Formula	Space group	Theory	Onset of direct absorption at 1 per μm [eV]
Ba4Rh2ZrO9	P21, monoclinic	ML-r²SCAN shifted to the HSE06 gap	3.42
Cs2MgTeAsI5	Pnnm, orthorhombic	ML-r²SCAN+rVV10 shifted to the HSE06 gap	2.48
TlInZrCl6	Pmc21, orthorhombic	ML-r²SCAN+rVV10 shifted to the HSE06 gap	3.41
C12Na14Cl4N2O2Te	P-1	ML-r²SCAN shifted to the HSE06 gap+SOC	2.60
K2NaSb	P63/mmc	ML-r²SCAN+rVV10 shifted to the HSE06 gap	1.14
Ca2SnSe4	R-3m, rhombohedral	ML-r²SCAN+rVV10 shifted to the HSE06 gap	1.28
LiBrCl6	C2/m	ML-r²SCAN shifted to the HSE06 gap+SOC	2.82
C4F4K2O4S	P21/c, monoclinic	ML-r²SCAN+rVV10 shifted to the HSE06 gap	5.94
NaTi2Ge2NOF18	P1, triclinic	ML-r²SCAN shifted to the HSE06 gap	5.20
NaNd2TaO6	P21/c, monoclinic	ML-r²SCAN shifted to the HSE06 gap	6.04
Rb2TcI4Br2	P-62c	ML-r²SCAN+rVV10 shifted to the HSE06 gap	2.13
C16H14As2OIr2	C2, monoclinic	ML-r²SCAN+rVV10 shifted to the HSE06 gap	2.86
Cd2SbAs2Cl	C2/c, monoclinic	ML-r²SCAN+rVV10 shifted to the HSE06 gap	1.79
RbLuPo2	R-3m	ML-r²SCAN shifted to the HSE06 gap+SOC	1.50
NaZnAlF6	P-31c, trigonal	ML-r²SCAN shifted to the HSE06 gap	8.96
AuSbO4	P2/m, monoclinic	ML-r²SCAN shifted to the HSE06 gap+SOC	2.80
CsCdAlCl6	Imma	ML-r²SCAN shifted to the HSE06 gap	5.53
Fr3Ga2F9	P63/mmc, hexagonal	ML-r²SCAN shifted to the HSE06 gap	8.15
AgTlS2	R-3m, rhombohedral	ML-r²SCAN shifted to the HSE06 gap	0.90
KMn2F6	Pnma	ML-r²SCAN+U shifted to the HSE06 gap	1.69
Mg2MnBiTe3O11	P321, trigonal	ML-r²SCAN+U shifted to the HSE06 gap	3.30
SnPbCl2O4F2	P2/c, monoclinic	ML-r²SCAN+U+rVV10 shifted to the HSE06 gap	4.11
Rb4Zn2BiSb	Amm2, orthorhombic	ML-r²SCAN+rVV10 shifted to the HSE06 gap	1.64
MnSi4P5	P1, triclinic	ML-r²SCAN shifted to the HSE06 gap	1.44